All values below are estimates from a machine-learned model of what the named method would give, not calculations or measurements. Some random noise has been added.

Based on estimated HSE06, the interstitial detachment energy (cost of moving the added interstitial far from the cluster, all species neutral) for the vacancy-dopant cluster PV in diamond-cubic Ge (Fd-3m) after capturing Au at an interstitial site is estimated at 4.3 eV.
The estimated HSE06 functional places the binding energy (> 0 is attractive) for neutral pair from neutral constituents for an Al interstitial defect neighboring a Li interstitial defect (Al_i–Li_i) in HfO2 (Pca21, No. 29) at about 0.6 eV.
Estimated HSE06 binding energy (positive if they attract) (between neutral defects) for a boron vacancy defect paired with tantalum in an interstitial position in cubic boron arsenide (#216): 3.73 eV.
Within estimated r2SCAN, the interface segregation energy for a single Sn atom replacing Si placed at the a-La$_{0.9}$Ga$_{0.1}$O$_{1.5}$-on-SiGe(001) interface (remark: an idealized interface; a learned potential made the glass) comes to about -0.01 eV.
Note on one Cl atom in an interstitial position in the interfacial region of ZrCu$_5$ (relaxed from COD 1524372)/Si(111) (remark: an idealized interface): interfacial dopant segregation energy with estimated r2SCAN is about -1.7 eV.
For Br on As's site next to interstitial Li in zinc-blende AlAs (F-43m), we find the estimated HSE06 association energy (neutral defects, positive = bound) to be -0.1 eV.
